Pt4AlGe3 [Pm], (121) surface by ML-DFT (r2SCAN) → work function 4.83 eV
CrW2 [I4/mmm], (213) surface by ML-DFT (r2SCAN) → work function 4.21 eV
Ir4RhNb [Cmmm], (100) surface by ML-DFT (r2SCAN) → work function 5.05 eV
La2ScGa [P21/m], (10-1) surface by ML-DFT (r2SCAN) → work function 2.71 eV